SbSiZr3 (Cmcm) was studied in ML-r2SCAN, where its interband part of Im ε(ω) at a photon energy of 5 eV equals 10.3.